Estimated by a model fitted to DFT

## polar orthorhombic hafnium oxide (space group #29), Li-Y pair (Li(Hf)–Y(Hf))
ML-predicted HSE results
remark: shallow levels aren't counted
acceptor ionization energy (0/1−): 1.08 eV